C5H12N2O3 (space group P2/c, No. 13)
functional: ML-r2SCAN
effective mass of holes: 8.4 m_0

calcium borophosphate (space group P-1, No. 2)
functional: ML-r2SCAN
effective mass of holes: 4.0 m_0

SrYAuTe2Se (space group Cmcm, No. 63)
functional: ML-r2SCAN+rVV10
effective mass of holes: 0.45 m_0

Cs2Na3Cr5Cd5F30 (space group P-1)
functional: ML-r2SCAN+U
effective mass of holes: 29.1 m_0

Ba3SrP8N16 (space group Fmm2, No. 42)
functional: ML-r2SCAN+rVV10
effective mass of holes: 2.07 m_0

CaCd3Si2S10 (space group P21/c, No. 14)
functional: ML-r2SCAN+rVV10
effective mass of holes: 2.57 m_0

K2Eu(CO3)2 (space group R-3m, No. 166)
functional: ML-r2SCAN
effective mass of holes: 23.1 m_0

PaFe4O8 (space group C2/m)
functional: ML-r2SCAN+U
effective mass of holes: 4.4 m_0

Sc2H3As3O9 (space group P-421m, No. 113)
functional: ML-r2SCAN
effective mass of holes: 7.7 m_0

Ca6N3I2Br (space group P-3m1, No. 164)
functional: ML-r2SCAN
effective mass of holes: 5.0 m_0

GaSiS (space group R-3m)
functional: ML-r2SCAN+rVV10
effective mass of holes: 0.40 m_0

Se17H13ClFNO3 (space group P-1, No. 2)
functional: ML-r2SCAN+rVV10
effective mass of holes: 5.5 m_0

K2MnFe2Ag2O7 (space group C2/c, No. 15)
functional: ML-r2SCAN+U
effective mass of holes: 3.4 m_0

Ca2Ac2CuTi3O12 (space group P4/mmm, No. 123)
functional: ML-r2SCAN
effective mass of holes: 1.14 m_0

Ba4As2O (space group Cmce, No. 64)
functional: ML-HSE06 with spin-orbit coupling where it matters, averaged at 300 K, over all directions
HSE06 mean hole effective mass mh*: 0.62 m_0

Ni(OH)F (space group Pnma, No. 62)
functional: ML-r2SCAN, averaged at 300 K, over all directions
average hole effective mass: 3.6 m_0